Approximate values from a learned model for known or invented materials (not simulated directly)

formula & space group & system & theory & remark & result \\
\hline
tetragonal NaBH4 & No. 137 & Ti replacing B & ML-r2SCAN with HSE06 band edges & further charges may be stable & transition level ε(-/0) measured from the VBM 6.52 eV \\
Mo3Al2N (molybdenum aluminum nitride) & No. 213 & (110)-oriented surface & ML-r2SCAN & - & vacuum work function 4.33 eV \\
La2RhAgGa & P-3m1 & - & ML-r2SCAN & - & estimated energy gap 0.00 eV \\
Ag2BaS2(10-11) [P-3m1] deposited on KPrO2(0001) [R-3m] & - & - & ML-r2SCAN+rVV10 with HSE06 band edges & 4f levels left out & VBM of the film relative to the substrate 0.40 eV \\
BaTiO3/SrZrxSn1−xO3 (x = 0.25) interface, strained to SrTiO3 (001) & - & - & an ML model of a dielectric-dependent hybrid with spin–orbit coupling & this method failed a lab check & CBM of the second layer relative to the first layer 1.55 eV \\
a-Si0.76Ge0.16Ca0.08O1.92 & - & - & ML-r2SCAN+rVV10 & a learned potential made the glass & mass per unit volume 2.57 g/cm3 \\
CaIrBaSi2 (calcium iridium barium silicide) & No. 119 & - & ML-r2SCAN & - & estimated energy gap 0.00 eV \\
Ca7Cu8NiO16 (calcium copper nickel oxide) & No. 25 & - & ML-HSE06 & - & estimated energy gap 2.57 eV \\